Formula  Symmetry  Method  Debye characteristic temperature [K]
CaNi2Ga2  P4/nmm  ML-r²SCAN  267
Pb2Ga4CdHo2  P4bm  ML-r²SCAN  174
SnSbSe2I  P321  ML-r2SCAN+rVV10  157
InGa2Sn4  Cmmm  ML-r²SCAN  148
GaTi10Ba2Si5  Imm2  ML-r²SCAN  417
CdB2C2  Pnnm  ML-r²SCAN  656
In2K3O4  P4_12_12  ML-r2SCAN+U  299
V5PdGa6  Immm  ML-r²SCAN  402
BaSb2Se4  P2_1/c  ML-r2SCAN+rVV10  175
RuCoSe4  P2_1/c  ML-r²SCAN  402
ordered AlAs0.5P0.5  P-4m2  ML-r²SCAN  474
Sc3MgBa3S8  R-3m  ML-r²SCAN  354
PtBi2SrO6  R3  ML-r²SCAN  205
Mn3NiSc4  P4/mmm  ML-r²SCAN  374
Bi3SnZn2MgSb2  F-43m  ML-r²SCAN  133
Pt4CuMg5  P4/mmm  ML-r²SCAN  307
RuLa2Ge3  P6_3/mmc  ML-r²SCAN  295
AlMg2  P6/mmm  ML-r²SCAN  425
MoSi7  Fm-3m  ML-r²SCAN  590
Fe7MnCa7B15  P4mm  ML-r²SCAN  563
Sc4Zr5Zn2  P2/m  ML-r²SCAN  304
Rh2TiAl  I4/mmm  ML-r²SCAN  480
Mg3Rh2Ti  P4/mmm  ML-r²SCAN  413
La2CoIr3Si4  P-4m2  ML-r²SCAN  336
Sn8RhBi2  P4/mmm  ML-r²SCAN  158
ZnBa2Br6O18  Pa-3  ML-r²SCAN  283
Mo5W4La  P4/mmm  ML-r²SCAN  341
ordered Hg0.5Zn0.5Se  Pca2_1  ML-r²SCAN  191
Ga3S4  R-3m  ML-r2SCAN+rVV10  290
Rh3PtIr2In6La6  I4mm  ML-r²SCAN  207
ordered Ba2.25Ca0.75Sb0.25As1.75  P2_1/c  ML-r2SCAN+rVV10  188
Y3InN4  P2/c  ML-r²SCAN  562